Ca<sub>3</sub>Tl<sub>3</sub>CuPt<sub>11</sub>Au<sub>3</sub> in R-3 / ML-DFT (r2SCAN) / bare plasma frequency ω<sub>pl</sub>: 3.0 eV
Sc2Pd2In in P4/mbm / ML-DFT (r2SCAN) / bare plasma frequency ω<sub>pl</sub>: 4.0 eV
Hf<sub>2</sub>ScTiGa<sub>2</sub> in Pnma / ML-DFT (r2SCAN) / bare plasma frequency ω<sub>pl</sub>: 2.1 eV
Mg<sub>2</sub>Pd<sub>3</sub>P<sub>2</sub> in C2/m / ML-DFT (r2SCAN) / bare plasma frequency ω<sub>pl</sub>: 4.0 eV
YMg5B6 in C2/m / ML-DFT (r2SCAN) / bare plasma frequency ω<sub>pl</sub>: 4.2 eV
La<sub>2</sub>Rh<sub>3</sub>PtGe<sub>4</sub> in P-4m2 / ML-DFT (r2SCAN) / bare plasma frequency ω<sub>pl</sub>: 3.9 eV
Zr<sub>3</sub>TaN<sub>4</sub> in Pm-3m / ML-DFT (r2SCAN) / bare plasma frequency ω<sub>pl</sub>: 9.0 eV
La<sub>6</sub>InGe<sub>2</sub>S<sub>14</sub> in I4/mmm / ML-DFT (r2SCAN) / bare plasma frequency ω<sub>pl</sub>: 1.2 eV
Ni5Pt6Sn in P21212 / ML-DFT (r2SCAN) / bare plasma frequency ω<sub>pl</sub>: 4.1 eV
SrCa<sub>3</sub>Cu<sub>2</sub>Ag<sub>2</sub> in F-43m / ML-DFT (r2SCAN) / bare plasma frequency ω<sub>pl</sub>: 4.0 eV
PtRuRhGe in I-4m2 / ML-DFT (r2SCAN) / bare plasma frequency ω<sub>pl</sub>: 4.9 eV
Ho<sub>4</sub>FeGa<sub>12</sub> in Im-3m / ML-DFT (r2SCAN) / bare plasma frequency ω<sub>pl</sub>: 3.7 eV
TiBe<sub>6</sub> in I4/mmm / ML-DFT (r2SCAN) / bare plasma frequency ω<sub>pl</sub>: 4.6 eV
MnInZrS<sub>3</sub> in Cmcm / ML-DFT (r2SCAN) / bare plasma frequency ω<sub>pl</sub>: 2.1 eV
BaCu<sub>4</sub>F<sub>12</sub> in Pc / ML-DFT (r2SCAN) / bare plasma frequency ω<sub>pl</sub>: 0.7 eV
Ti3CPd3 in P21/m / ML-r2SCAN+rVV10 / bare plasma frequency ω<sub>pl</sub>: 2.6 eV
Sr<sub>2</sub>FeGe in P2<sub>1</sub>/m / ML-DFT (r2SCAN) / bare plasma frequency ω<sub>pl</sub>: 1.3 eV
Ba<sub>6</sub>PtAu<sub>2</sub>As in R3 / ML-DFT (r2SCAN) / bare plasma frequency ω<sub>pl</sub>: 1.5 eV
NiPd<sub>6</sub>Ag in P4/mmm / ML-DFT (r2SCAN) / bare plasma frequency ω<sub>pl</sub>: 5.4 eV
CaCu<sub>3</sub> in Pnma / ML-DFT (r2SCAN) / bare plasma frequency ω<sub>pl</sub>: 4.4 eV
Ag<sub>4</sub>Au<sub>5</sub>Sn in P4/mmm / ML-DFT (r2SCAN) / bare plasma frequency ω<sub>pl</sub>: 6.9 eV
Nb4SBiC2 in P-6m2 / ML-DFT (r2SCAN) / bare plasma frequency ω<sub>pl</sub>: 4.8 eV
Cs2Pd2Hg in R-3m / ML-DFT (r2SCAN) / bare plasma frequency ω<sub>pl</sub>: 3.0 eV
Hf<sub>3</sub>Zr<sub>3</sub>MnBi<sub>2</sub> in P-62m / ML-DFT (r2SCAN) / bare plasma frequency ω<sub>pl</sub>: 2.3 eV